{"compound": "CsGdZnTe3(130) surface", "space_group": "Cmcm", "method": "ML-r²SCAN+rVV10", "E_surf [J/m^2]": 0.36}
{"compound": "Be4P2S", "space_group": "I-4m2", "system": "Be and P on each other's sites, charge: 0", "method": "ML-r²SCAN+rVV10", "close anti-site pair energy [eV]": 4.01}
{"compound": "BaBi2O4", "space_group": "Pnma", "method": "ML-r²SCANh", "remark": "without LO-TO splitting", "ω_max(Γ) [cm-1]": 598}
{"compound": "amorphous AlLaON (25.9 at.% Al, 18.8 at.% La, 32.1 at.% O and 23.2 at.% N)", "method": "ML-r²SCAN with HSE06's shift", "remark": "a learned potential made the glass; this method failed a lab check", "predicted optical band gap Eg from the Tauc plot [eV]": 3.67}
{"compound": "Hf2Ga3 in contact with AlAs(110)", "method": "ML-r²SCAN with HSE06 band edges", "remark": "this method failed a lab check", "n-type Schottky barrier height [eV]": 0.75}
{"compound": "amorphous SiO2/HfO2 with an oxide layer of Tm", "method": "ML-r2SCAN", "remark": "a learned potential made the glass; this method failed a lab check; the HfO2 is largely crystalline", "ΔVt [V]": -0.244}
{"compound": "Th2MgNbV4Hg4", "space_group": "Pm", "method": "ML-r2SCAN", "Drude plasma energy ħΩ_p [eV]": 1.91}
{"compound": "SrBe2N2", "space_group": "P-3m1", "system": "N interstitial (N_i)", "method": "ML-r²SCAN with HSE06 band edges", "remark": "further charges may be stable", "E(+1/0) - E_VBM [eV]": 0.82}
{"compound": "Cd3SiAs2S2", "space_group": "P-1", "method": "ML-r2SCAN", "enthalpy of formation [eV per atom]": -0.47}
{"compound": "LaZrGe", "space_group": "I4/mmm", "system": "Ge hopping between interstitial positions, path: the easiest", "method": "ML-r²SCAN on a learned potential's paths", "Em [eV]": 0.90}
{"compound": "Ni2PtB", "space_group": "Fm-3m", "method": "ML-r2SCAN", "remark": "without LO-TO splitting", "ω_max(Γ) [cm-1]": 555}
{"compound": "CsMg6Ta3N12", "space_group": "P-31m", "method": "ML-r2SCAN", "G [GPa]": 32.5}
{"compound": "amorphous AlHfSiON (22.6 at.% Al, 15.6 at.% Hf, 2.9 at.% Si, 35.4 at.% O and 23.6 at.% N)", "method": "ML-r²SCAN+rVV10", "remark": "a learned potential made the glass", "energy of formation ΔEf [eV per atom]": -2.57}
{"compound": "Zr2Ru3Bi2", "space_group": "R3m", "method": "ML-r2SCAN", "me* [m_e]": 0.93}
{"compound": "Ag4ScSi3Te8(11-23) surface", "space_group": "R-3m", "method": "ML-r2SCAN", "E_surf [J/m^2]": 0.27}
{"compound": "amorphous Ta66Si34 oxide", "method": "ML-r2SCAN", "remark": "a learned potential made the glass", "zero-frequency dielectric constant": 11.5}
{"compound": "Tm3TlS6", "space_group": "Pnnm", "method": "ML-r2SCAN", "me* [m_e]": 0.54}
{"compound": "Li2ZnSiS4", "space_group": "Pmn21", "system": "Li migration by the interstitial mechanism, charge: 1, path: the easiest", "method": "ML-HSE06 on a learned potential's paths", "Em [eV]": 0.38}
{"compound": "berlinite-type GaPO4(01−12)–W(110) interface", "method": "ML-r²SCAN+rVV10", "remark": "this method failed a lab check", "work of separation [J/m^2]": 1.83}
{"compound": "Zn3(HAsO4)(SeO3)2·H2O(011) surface", "space_group": "P-1", "system": "from the bulk band edges", "method": "ML-r2SCAN", "ionization potential (IP) [eV]": 7.37}
{"compound": "W2AlC", "space_group": "P21/c", "system": "C migration by the vacancy mechanism, path: the easiest", "method": "ML-r²SCAN on a learned potential's paths", "Em [eV]": 2.45}
{"compound": "SrSn3Te4", "space_group": "Cmmm", "method": "ML-r2SCAN", "average LTC at 300 K excluding isotope scattering, from r2SCAN Boltzmann transport calculations [W/(m K)]": 1.17}
{"compound": "LaNb3O9", "space_group": "Cmcm", "method": "ML-r2SCAN", "remark": "without LO-TO splitting", "ω_max(Γ) [cm-1]": 916}
{"compound": "shcherbinaite-type V2O5(001)–Mo(110) interface", "method": "ML-r²SCAN+rVV10", "remark": "this method failed a lab check", "work of separation [J/m^2]": 2.61}